Approximate values from a learned model for materials that may not exist:

cubic ordered GaSb$_{0.75}$As$_{0.25}$ in P$\bar{4}$3m, at 300 K by ML-r2SCAN+rVV10 => κ$_L$ (isotopically pure) 26.0 W m⁻¹ K⁻¹
tetragonal Cu6 Ge4 O24 Pa3 Ta1 in I4mm, at 300 K by ML-r2SCAN+U => κ$_L$ (isotopically pure) 3.11 W m⁻¹ K⁻¹
Li20Cu5Si6Ge4O35 in P-1, at 300 K by ML-DFT-r2SCAN => κ$_L$ (isotopically pure) 3.6 W m⁻¹ K⁻¹
monoclinic Ag2 B3 Ge3 Li1 O12 in Cc, at 300 K by ML-DFT-r2SCAN => κ$_L$ (isotopically pure) 1.35 W m⁻¹ K⁻¹
OsSbO4 in Cm, at 300 K by ML-DFT-r2SCAN => κ$_L$ (isotopically pure) 12.4 W m⁻¹ K⁻¹
BaNi2O3 in Cmc21, temperature: 300 by ML-DFT-r2SCAN => Tr(κ$_L$)/3 of the isotopically pure material at 300 K (BTE, r2SCAN functional) 2.80 W m⁻¹ K⁻¹
rhombohedral B2 Ni1 O6 Sn1 in R$\bar{3}$, at 300 K by ML-r2SCAN+U => κ$_L$ (isotopically pure) 18.5 W m⁻¹ K⁻¹
orthorhombic Bi2 Zn1 in Pna2$_1$, temperature: 300 by ML-DFT-r2SCAN => Tr(κ$_L$)/3 of the isotopically pure material at 300 K (BTE, r2SCAN functional) 2.09 W m⁻¹ K⁻¹
trigonal Al15 Cr1 N16 in P3m1 by ML-DFT-r2SCAN => Tr(κ$_L$)/3 of the isotopically pure material at 300 K (BTE, r2SCAN functional) 102 W m⁻¹ K⁻¹
Ba2Ca2ThSe2S8 in I4/mmm, at 300 K by ML-r2SCAN+rVV10 => κ$_L$ (isotopically pure) 1.82 W m⁻¹ K⁻¹
triclinic Fe2 O4 Y1 in P$\bar{1}$, at 300 K by ML-DFT-r2SCAN => κ$_L$ (isotopically pure) 6.5 W m⁻¹ K⁻¹
monoclinic Bi1 Mg2 Mn3 O10 in P2$_1$/c, at 300 K by ML-r2SCAN+U => κ$_L$ (isotopically pure) 4.7 W m⁻¹ K⁻¹